Machine-learning estimates, not calculations

[ML-estimated HSE06] hexagonal BN, Al_i migration, neutral charge state: migration barrier = 0.37 eV
[estimated HSE06] c-Si, Fe_i–Pd_Si pair: pair binding energy (> 0 is attractive) for neutral defects = 0.98 eV
[ML-predicted r²SCAN] fcc Ni, vacancy-mediated O diffusion on the Ni sublattice: migration barrier = 1.04 eV
[estimated HSE06] HfSiO4 [I41/amd, #141], complex formed by vanadium at an interstitial site and a Zn-on-Hf substitution: pair binding energy (> 0 is attractive) for Zn_Hf′′ + vanadium_i^{••} → (Zn_Hf-vanadium_i)^{×} = 2.81 eV
[ML-estimated HSE06] cubic Y2O3 [Ia-3, #206], Mn_i–Na_Y pair (remark: shallow levels aren't counted): donor level (+/0) above Ev = 2.42 eV
[estimated HSE06] 2H-MoS2, Na_Mo–Al_Mo pair: pair binding energy (> 0 is attractive) for EF at the CBM = -1.38 eV
[surrogate HSE06] wurtzite GaN [P63mc], vacancy of N next to interstitial K (remark: shallow levels aren't counted): donor level (+/0) above Ev = 2.54 eV
[surrogate HSE06] tetragonal TiSrO3, W_i migration, 2+ charge state: migration barrier = 2.44 eV
[ML-HSE06] indium gallium zinc oxide InGaZnO4 [P2/m, #10], Zr_Ga–Na_Ga pair, compositionally ordered alloy: pair binding energy (> 0 is attractive) for neutral defects = 2.85 eV
[ML-HSE06] hexagonal La2O3 [P-3m1], Cu on La's site next to Zr on La's site (remark: shallow levels aren't counted): donor level (+/0) below Ec = 3.84 eV
[ML-estimated HSE06] wurtzite ZnO, Zn_i–Y_Zn pair: pair binding energy (> 0 is attractive) for Y_Zn^{•} + Zn_i^{••} + e⁻ → (Y_Zn-Zn_i)^{••} = -0.57 eV
[ML-predicted HSE06] HfO2 [Pca21], F on O's site next to Lu on Hf's site (remark: shallow levels aren't counted): transition level (0/2−) below Ec = 0.46 eV
[ML-estimated HSE06] HfZrO4 [Pc], Ga on Hf's site next to La on Hf's site, an ordered alloy: pair binding energy (> 0 is attractive) for Ga_Hf^{•} + La_Hf^{•} → (Ga_Hf-La_Hf)^{••} = 1.06 eV
[ML-HSE06] SnO [P4/nmm], Mn migration by the interstitial mechanism, tetragonal, charge +1: migration barrier = 0.67 eV
[ML-estimated HSE06] alpha-quartz SiO2 [P3221], S on O's site next to Se on O's site: pair binding energy (> 0 is attractive) for S_O^{×} + Se_O^{×} → (S_O-Se_O)^{×} = 0.14 eV
[ML-estimated HSE06] B1 MgO, P_Mg–F_O pair: pair binding energy (> 0 is attractive) for F_O^{•} + P_Mg^{•} → (F_O-P_Mg)^{••} = 0.13 eV
[ML-HSE06] monoclinic ZrO2 [P21/c, #14], Nb_Zr–I_O pair (remark: shallow levels aren't counted): double donor level (2+/+) above Ev = 3.43 eV
[ML-estimated HSE06] diamond (C), Sn_C–Se_C pair: pair binding energy (> 0 is attractive) for Se_C^{×} + Sn_C^{×} + e⁻ → (Se_C-Sn_C)′ = -0.94 eV
[ML-estimated HSE06] quartz-type GeO2, Co_i–Ti_Ge pair: pair binding energy (> 0 is attractive) for Fermi level at the host's own trapped hole's level = -0.04 eV
[estimated HSE06] beta-SiC, Fe_i–Sc_Si pair (remark: shallow levels aren't counted): double donor level (2+/+) above Ev = 0.45 eV
[ML-estimated HSE06] orthorhombic Si2N2O, Hf_i migration, 1+ charge state: migration barrier = 1.14 eV
[ML-HSE06] CaF2 [Fm-3m], Ga on Ca's site next to interstitial F (remark: shallow levels aren't counted): donor level (+/0) above Ev = 1.29 eV
[ML-predicted HSE06] zinc-blende InP [F-43m, #216], C_i–Zn_In pair (remark: shallow levels aren't counted): donor level (+/0) above Ev = 1 eV
[estimated HSE06] zinc-blende SiGe [F-43m], Au on Ge's site next to In on Si's site, an ordered alloy: pair binding energy (> 0 is attractive) for Au_Ge′ + In_Si′ → (Au_Ge-In_Si)′′ = 0.24 eV
[ML-predicted r²SCAN] wurtzite BeO, vacancy-mediated P diffusion on the Be sublattice, 1+ charge state: migration barrier = 2.83 eV
[estimated HSE06] w-AlN, Ta_Al–Mg_Al pair: pair binding energy (> 0 is attractive) for Mg_Al′ + Ta_Al^{•} → (Mg_Al-Ta_Al)^{×} = 0.66 eV
[surrogate r²SCAN] orthorhombic YF3, Sn_i migration, neutral charge state: migration barrier = 0.75 eV
[ML-estimated HSE06] rutile SnO2, Mg_Sn–B_Sn pair: pair binding energy (> 0 is attractive) for B_Sn^{•} + Mg_Sn^{×} → (B_Sn-Mg_Sn)^{•} = 1.55 eV
[surrogate r²SCAN] Ir [Fm-3m], In migration by the vacancy mechanism, fcc, on Ir's site, paired with a vacancy of Ir: migration barrier = 2.66 eV
[ML-HSE06] 2H-WSe2, Cl_i–Sr_W pair: pair binding energy (> 0 is attractive) for neutral defects = 1.83 eV
[estimated HSE06] anatase TiO2, Cu_i migration, 3+ charge state: migration barrier = 1.03 eV
[ML-HSE06] theta-Al2O3 [C2/m, #12], Hf_Al–C_O pair: pair binding energy (> 0 is attractive) for C_O^{••} + Hf_Al^{•} → (C_O-Hf_Al)^{•••} = -1 eV